Machine-learning estimates, not calculations

compound & system & functional & result \\
\hline
α-GaN & Mo on Ga's site next to interstitial Cu & ML-predicted HSE06 & binding energy (positive if they attract) (Mo_Ga(0) + Cu_i(-1) → Mo_Ga–Cu_i(-1)) 0.98 eV \\
α-quartz SiO2 & Ag at a site normally held by Si with Ca on the Si sublattice as its nearest neighbour & ML-predicted HSE06 & charge-conserving binding energy for Ag_Si(-1) + Ca_Si(-2) → Ag_Si–Ca_Si(-3) 0.07 eV \\
crystalline InGaZnO4, with Ga and Zn ordered in rows & Al_Ga-Sc_In pair & ML-predicted HSE06 & binding energy (positive if they attract) (Fermi level at the valence band's top) 0.01 eV \\
monoclinic HfO2 & substitutional Mn on the Hf sublattice paired with a Cu atom at an interstitial site & ML-predicted HSE06 & fixed-charge binding energy for Mn_Hf(-3) + Cu_i(-1) → Mn_Hf–Cu_i(-4) 0.11 eV \\